Neural-network predictions for possibly hypothetical materials (not simulated directly).

Task: estimate the ML-r²SCAN result for trigonal F9 Fr3 Hg1 Zn2 in P-3m1, #164.
Answer: CBM effective mass 0.45 m_0

Task: estimate the ML-r²SCAN result for trigonal Ca1 O3 Ra2 in P-3m1, #164.
Answer: CBM effective mass 0.52 m_0

Task: estimate the ML-r²SCAN result for Au3NbO4S3 in Pna21.
Answer: CBM effective mass 0.96 m_0

Task: estimate the ML-r²SCAN result for monoclinic Al1 Be3 Co1 Cu1 O12 Se2 in C2/m, #12.
Answer: CBM effective mass 6.9 m_0

Q: What does ML-r²SCAN give for Sr2Mg5HgRhO11 in P2/m?
A: The CBM effective mass is 7.3 m_0.

Q: What does ML-r²SCAN give for monoclinic Ag2 Bi1 I1 O8 Si1 in P21/c, #14?
A: The CBM effective mass is 1.01 m_0.

Q: What does ML-r²SCAN+rVV10 give for tetragonal B2 S2 Se1 in I-4, #82?
A: The CBM effective mass is 0.42 m_0.

Q: What does ML-r²SCAN give for rhombohedral Ag1 K1 O6 Ta2 in R32, #155?
A: The CBM effective mass is 0.63 m_0.

Task: estimate the ML-r²SCAN result for tetragonal potassium disilicate in I4/m, #87.
Answer: CBM effective mass 0.52 m_0

Task: estimate the ML-r²SCAN, without spin-orbit coupling, over all directions result for monoclinic LCO in Cm, #8.
Answer: CBM effective mass 1.81 m_0

Task: estimate the ML-r²SCAN+rVV10 result for monoclinic Al2 As4 Ca1 Sr2 in C2/m, #12.
Answer: CBM effective mass 0.33 m_0

Q: What does ML-r²SCAN+rVV10 give for tetragonal B2 Ba35 O10 Sb14 Se7 in P4/mmm, #123?
A: The CBM effective mass is 0.52 m_0.

Q: What does ML-r²SCAN give for orthorhombic Ag8 Ba2 Se7 in Pmn21, #31?
A: The CBM effective mass is 0.28 m_0.

Task: estimate the ML-r²SCAN result for rhombohedral Al1 As1 Cd1 S1 in R3m, #160.
Answer: CBM effective mass 0.156 m_0

Q: What does ML-r²SCAN give for trigonal K1 O8 Rb3 Ru2 in P-3m1, #164?
A: The CBM effective mass is 12.5 m_0.

Q: What does ML-r²SCAN+U give for monoclinic Al3 Ca2 Mn2 Mo3 O13 in P21/m, #11?
A: The CBM effective mass is 1.73 m_0.

Q: What does ML-r²SCAN+rVV10 give for triclinic C8H7NO4S in P-1, #2?
A: The CBM effective mass is 6.0 m_0.

Task: estimate the ML-r²SCAN result for monoclinic Ca2 O6 Pt1 Zr1 in P21/c, #14.
Answer: CBM effective mass 0.68 m_0

Q: What does ML-r²SCAN+rVV10 give for triclinic SrC3NH4Cl2 in P-1, #2?
A: The CBM effective mass is 3.9 m_0.

Q: What does ML-HSE06 with spin-orbit coupling where it matters, over all directions give for Ba2Sr3NbGa3O12 in P4mm (carriers: electrons)?
A: The CBM effective mass is 0.56 m_0.

Task: estimate the ML-r²SCAN+rVV10 result for KRb7Pt2C4I4 in Pm.
Answer: CBM effective mass 0.66 m_0

Task: estimate the ML-r²SCAN+U result for orthorhombic Al1 O7 Sr2 V2 Y1 in Ima2, #46.
Answer: CBM effective mass 0.65 m_0

Task: estimate the ML-r²SCAN+rVV10 result for CuAl3PN5 in I41/amd.
Answer: CBM effective mass 0.52 m_0

Task: estimate the ML-HSE06 with spin-orbit coupling where it matters, over all directions result for tetragonal Cu1 Gd1 O21 Pa1 Zr8 in I-4m2, #119.
Answer: CBM effective mass 4.7 m_0